Q: What does ML-r²SCAN+rVV10 give for Os(0001) on Ti-ended Ti5Si3(0001) (Mn5Si3 structure) (remark: this method failed a lab check)?
A: The work of separation is 4.56 J/m².

Task: estimate the ML-r²SCAN with HSE06 band edges result for the TiSb2/Ga2AsSb(110) interface (remark: this method failed a lab check).
Answer: electron barrier 0.13 eV